Neural-network predictions for real and hypothetical materials (not first-principles results).

Rb$_{2}$KUBr$_{6}$ (C2/m)
functional: ML-r2SCAN+U+rVV10
m$_{e}$*: 0.74 m_e

Sr$_{10}$InAs$_{5}$BrCl$_{5}$ (Ima2)
functional: ML-r2SCAN meta-GGA
m$_{e}$*: 0.57 m_e

Rb$_{3}$AsF$_{6}$ (R3)
functional: ML-r2SCAN meta-GGA
m$_{e}$*: 2.47 m_e

C$_{6}$H$_{8}$N$_{2}$NiO$_{4}$S (Cmcm)
functional: ML-r2SCAN+rVV10
m$_{e}$*: 6.5 m_e

K2TiCr2Se2S4 (Fdd2)
functional: ML-r2SCAN, without spin-orbit coupling, over all directions
m$_{e}$*: 2.24 m_e

C12H30N8O6Pt (P-1)
functional: ML-r2SCAN+rVV10
m$_{e}$*: 7.5 m_e

SrAl12O19 (P63/mmc)
functional: ML-r2SCAN meta-GGA
m$_{e}$*: 0.46 m_e

SrVHTiO6 (P1)
functional: ML-r2SCAN meta-GGA
m$_{e}$*: 3.6 m_e

K$_{3}$LaY$_{2}$Te$_{6}$ (C2/m)
functional: ML-r2SCAN+rVV10
m$_{e}$*: 0.53 m_e

Na$_{4}$CaAs$_{2}$ (R$\bar{3}$m)
functional: ML-r2SCAN meta-GGA
m$_{e}$*: 0.151 m_e

HgZn$_{2}$Se$_{2}$S (Cmc2$_{1}$)
functional: ML-r2SCAN+rVV10
m$_{e}$*: 0.116 m_e

Fr$_{4}$RbBr$_{5}$ (Immm)
functional: ML-r2SCAN+rVV10
m$_{e}$*: 0.35 m_e

Ca$_{2}$Cu$_{3}$O$_{5}$ (Cmmm)
functional: ML-r2SCAN meta-GGA
m$_{e}$*: 2.07 m_e

YBiS$_{3}$ (C2/m)
functional: ML-r2SCAN meta-GGA
m$_{e}$*: 0.57 m_e

BiMg$_{2}$ZrO$_{6}$ (R3)
functional: ML-r2SCAN meta-GGA
m$_{e}$*: 1.64 m_e

KLaPo$_{2}$ (R$\bar{3}$m)
functional: ML-r2SCAN meta-GGA
m$_{e}$*: 0.60 m_e

RuPtBr6 (C2/m, No. 12)
functional: ML-r2SCAN+rVV10
m$_{e}$*: 2.8 m_e

ordered CdSe$_{0.5}$S$_{0.5}$ (P3m1)
functional: ML-r2SCAN meta-GGA
m$_{e}$*: 0.134 m_e

Bi6O7Cl3F (P1)
functional: ML-r2SCAN meta-GGA
m$_{e}$*: 0.66 m_e

AgIn$_{5}$Te$_{8}$ (C2)
functional: ML-r2SCAN+rVV10
m$_{e}$*: 0.129 m_e

MnH3 (P21/c)
functional: ML-r2SCAN+U
m$_{e}$*: 1.38 m_e

Na10CaSn12 (I-43m)
functional: ML-r2SCAN meta-GGA
m$_{e}$*: 0.47 m_e

LiInF$_{4}$ (Cmmm)
functional: ML-r2SCAN meta-GGA
m$_{e}$*: 0.61 m_e

CsNa2P (Pmmn)
functional: ML-r2SCAN+rVV10
m$_{e}$*: 0.186 m_e